Machine-learning estimates for possibly hypothetical materials (not calculations)

- PdRhIn2 intermetallic in Cmcm, orthorhombic: ML-DFT-r2SCAN 633 nm reflectance 48.8 %